Within ML-r²SCAN, V7SiMoW7C8 [P3m1, No. 156] is found to have an interband ε2 (5 eV) of 13.9. MnSn2(AsO4)3 [R-3c] was studied in ML-r2SCAN+U shifted to the HSE06 gap, where its refractive index at 589 nm (across c) equals 1.80.